Estimates, from a fitted model

# ML-estimated lattice constant a [Å]; ML-estimated linear thermal expansion coefficient [×10⁻⁶ K⁻¹]; ML-estimated thermal conductivity [W/(m K)]
Mo0.95Rh0.05 [Im-3m] = 3.28 6.1 73
Rb2HgC4O4 [#227] = 10.1 25 1.30
CdAgF3 [#221] = 4.29 16 1.80
Li9Cr3As8O29 [#165] = 8.1 13 2.73
HfTiWC3 [#225] = 3.98 7.1 16.9
PrOs4Ge [#191] = 6.08 7.4 8.7